Properties predicted by machine learning (not calculations).

[ML-RPBE] orthorhombic RuMo2Si2(221) surface [Pnnm]: DFT-RPBE adsorption energy E_ads of C = 1.62 eV
[an ML model of the study of adsorption in HSE06+D4 (starting from r2SCAN's structures)] V2Au [P-3m1], (01-11) surface: E_ads of OH (HSE06+D4) = -1.88 eV